Surrogate-model predictions

Task: estimate the ML-predicted HSE06 hybrid DFT result for Br on O's site next to C on Al's site in θ-Al2O3 in C2/m.
Answer: complex binding energy (Br_O[1+] + C_Al[1−] -> (Br_O-C_Al)[0], isolated defects minus complex) 2.14 eV

Q: What does ML-estimated HSE06 hybrid DFT give for Fe on Ga's site next to Mo on Ga's site in beta-Ga2O3 in C2/m?
A: The complex binding energy (Fe_Ga[0] + Mo_Ga[3+] -> (Fe_Ga-Mo_Ga)[3+], isolated defects minus complex) is -0.03 eV.

Task: estimate the ML-estimated HSE06 hybrid DFT result for the Cu_Ga–Mg_Ga pair in wurtzite GaN in P6₃mc.
Answer: complex binding energy (Cu_Ga[0] + Mg_Ga[0] -> (Cu_Ga-Mg_Ga)[0], isolated defects minus complex) 0.37 eV

Task: estimate the ML-estimated HSE06 hybrid DFT result for the Al_Zr–Feᵢ pair in monoclinic ZrHfO₄ in Pc (modeled as an ordered alloy).
Answer: complex binding energy (Al_Zr[1−] + Feᵢ[2+] -> (Al_Zr-Feᵢ)[1+], isolated defects minus complex) 1.21 eV